Estimates for ideal, clean interfaces

When YH2 (110) on top of PaAs2 (001) is calculated with ML-estimated r2SCAN+rVV10, the ideal work of separation is 1.39 J m⁻².
When P-6m2 WN(0001) on Fm-3m CoSi2(111) is calculated with ML-estimated r2SCAN+rVV10, the ideal work of separation is 4.89 J m⁻².
When Nb3S4 (10-10) on top of SnTe (100) is calculated with ML-estimated r2SCAN+rVV10 (remark: this method failed a lab check: work of separation), the ideal work of separation is 1.12 J m⁻².
We ran ML-estimated r2SCAN+rVV10 on V2GaC (0001) on top of V3Si (100) and found that its ideal work of separation is 4.91 J m⁻².
We ran ML-estimated r2SCAN+rVV10 on LaZn (110) on top of B6As (10-11) (remark: this method failed a lab check: work of separation) and found that its ideal work of separation is 3.04 J m⁻².
We ran ML-estimated r2SCAN+rVV10 on W(110) on Ti-ended Ti3SiC2(0001) (312 MAX structure) (remark: this method has passed no lab check, and failed one on pairs that react) and found that its ideal work of separation is 5.16 J m⁻².
We ran ML-estimated r2SCAN+rVV10 on SmRh (100) on top of PtTe (0001) and found that its ideal work of separation is 2.13 J m⁻².
We ran ML-estimated r2SCAN+rVV10 on Zr5Si3 (10-10) on top of V (110) and found that its ideal work of separation is 4.3 J m⁻².